Machine-learning estimates, not calculations

We ran ML-estimated HSE06 on B on In's site next to N on O's site in crystalline InGaZnO4, with Ga and Zn ordered in rows (remark: shallow levels aren't counted) and found that its transition level below conduction band (+5/+4) is 2.41 eV.
We ran ML-estimated HSE06 on substitutional Ba on the Hf site in the first coordination shell of a single Ni interstitial in monoclinic HfO2 [P21/c] (remark: shallow levels aren't counted) and found that its transition level below conduction band (+1/0) is 4.16 eV.
We ran ML-HSE06 on substitutional Zn on the Al site with substitutional Ba on the Al site as its nearest neighbour in rhombohedral perovskite LaAlO3 (remark: shallow levels aren't counted) and found that its ε(-1/-2) measured down from the conduction band edge is 3.76 eV.
We ran surrogate HSE06 on the Ag_Si substitutional defect directly beside the B-on-Si substitution in alpha-quartz SiO2 (remark: shallow levels aren't counted) and found that its CBM-referenced depth of ε(0/-1) is 6.09 eV.
We ran ML-HSE06 on a nearest-neighbor pair of a vacant O site and Zn on the Cu site in cuprite Cu2O (remark: shallow levels aren't counted) and found that its transition level below conduction band (0/-1) is 0.11 eV.
When tin in place of one zirconium atom next to a Fe_i interstitial in monoclinic ZrO2 is calculated with ML-HSE06 (remark: shallow levels aren't counted), the -1/-2 transition level relative to the CBM (downward) is 1.01 eV.
We ran ML-predicted HSE06 on chlorine on the carbon site next to hafnium in place of one silicon atom in 3C-SiC (remark: shallow levels aren't counted) and found that its energy of the +3/+2 transition below the conduction band bottom is 0.84 eV.
We ran ML-HSE06 on Al at a Si site paired with substitutional Na on the Si sublattice in beta-Si3N4 (remark: shallow levels aren't counted) and found that its CBM-referenced depth of ε(-3/-4) is 2.29 eV.
When beryllium substituting for germanium beside aluminum on the germanium site in germanium is calculated with estimated HSE06 (remark: shallow levels aren't counted), the transition level below conduction band (-2/-3) is 0.34 eV.